LaScO₃/Pb₀.₅Sr₀.₅HfO₃ heterostructure, coherently strained to (001)-oriented GdScO₃ by an ML model of a dielectric-dependent hybrid with spin–orbit coupling (remark: this method failed a lab check) → valence-band offset (LaScO₃ minus Sr₀.₅Pb₀.₅HfO₃) -0.73 eV
KNbO3/LaAl0.75Lu0.25O3 on SrHf0.25Ti0.75O3(001) by an ML model of a dielectric-dependent hybrid with spin–orbit coupling (remark: this method failed a lab check) → valence-band offset (KNbO₃ minus LaAl₀.₇₅Lu₀.₂₅O₃) -0.21 eV